## Na (110) bonded to IrSi (010)
ML-r2SCAN+rVV10 results
remark: this method failed a lab check
ideal work of separation (W_sep): 1.81 J m⁻²

## Zr (0001) bonded to Li-terminated LiAlO2 (101)
ML-r2SCAN+rVV10 results
remark: this method failed a lab check
ideal work of separation (W_sep): 1.42 J m⁻²

## Sb(0001) on KCl(001) (rock salt structure)
ML-r2SCAN+rVV10 results
remark: this method failed a lab check
ideal work of separation (W_sep): 0.19 J m⁻²

## CuAu (101) bonded to GaPO4 (01−12)
ML-r2SCAN+rVV10 results
remark: this method failed a lab check
ideal work of separation (W_sep): 0.72 J m⁻²

## Pt (111) bonded to Ga-terminated Ti2GaC (0001)
ML-r2SCAN+rVV10 results
remark: this method failed a lab check
ideal work of separation (W_sep): 4.29 J m⁻²

## Re (0001) bonded to MgAl2O4 (001)
ML-r2SCAN+rVV10 results
remark: this method failed a lab check
ideal work of separation (W_sep): 0.88 J m⁻²

## Pd(001) on Nb2C(01−11) (anti-CdI2 structure)
ML-r2SCAN+rVV10 results
remark: this method failed a lab check
ideal work of separation (W_sep): 4.40 J m⁻²

## Zn (0001) bonded to rutile-structured TiO2 (100)
ML-r2SCAN+rVV10 results
remark: this method failed a lab check
ideal work of separation (W_sep): 0.49 J m⁻²

## Pd (111) bonded to OsB2 (110)
ML-r2SCAN+rVV10 results
remark: this method failed a lab check
ideal work of separation (W_sep): 4.07 J m⁻²

## Rh (111) bonded to rock salt-structured TaN (001)
ML-r2SCAN+rVV10 results
remark: this method failed a lab check
ideal work of separation (W_sep): 4.30 J m⁻²

## Sb (0001) bonded to Hf-terminated SrHfO3 (101)
ML-r2SCAN+rVV10 results
remark: this method failed a lab check
ideal work of separation (W_sep): 0.44 J m⁻²

## Al(001) on VB(101) (CrB structure)
ML-r2SCAN+rVV10 results
remark: this method failed a lab check
ideal work of separation (W_sep): 3.38 J m⁻²